Machine-learning estimates, not calculations

1. W₂C(010)/NbB₂(0001): ML-estimated r2SCAN+rVV10 W_sep 5.55 J/m^2
2. Fm-3m BaF2(111) on F-43m CuI(111)B: ML-estimated r2SCAN+rVV10 W_sep 0.24 J/m^2